{"formula": "crystalline TiYC2/ZrO2 stack, with 4.5 O/nm² at the interface", "xc": "ML-DFT (r2SCAN)", "remark": "a learned potential made the glass", "unrelaxed W_sep [J m-2]": 4.08}
{"formula": "a-B0.62Si0.23Ti0.15O1.69", "xc": "ML-r2SCAN with HSE06's shift", "remark": "a learned potential made the glass; this method failed a lab check", "estimated optical band gap (Tauc) [eV]": 5.00}
{"formula": "Pb7Bi4Se13", "sg": "C2/m", "xc": "ML-r2SCAN and PBEsol+U", "static dielectric constant κ": 109}
{"formula": "Ni4B3/AlGaN2(000-1)", "xc": "ML-r2SCAN with HSE06 band edges", "remark": "this method failed a lab check", "Schottky barrier height for electrons [eV]": 1.45}
{"formula": "In0.125Al0.375Ga0.5N–Mg0.375Zn0.625O heterointerface (substrate: Mg0.3125Zn0.6875O(0001))", "xc": "ML-HSE06 + SOC", "remark": "this method failed a lab check", "barrier height for holes going from In0.125Al0.375Ga0.5N to Mg0.375Zn0.625O [eV]": 0.17}
{"formula": "Cs2Ba2SrO4", "sg": "C2/m, no. 12", "xc": "ML-r2SCAN+rVV10", "modulus of elasticity in shear [GPa]": 12.3}
{"formula": "interface between RuAl(110) and Nb2C(0001)", "xc": "ML-r2SCAN+rVV10", "remark": "this method failed a lab check", "work of separation W_sep [J m-2]": 5.11}
{"formula": "Ru3Pb/HfO2 stack", "xc": "ML-DFT (r2SCAN)", "remark": "a learned potential made the glass", "unrelaxed W_sep [J m-2]": 0.37}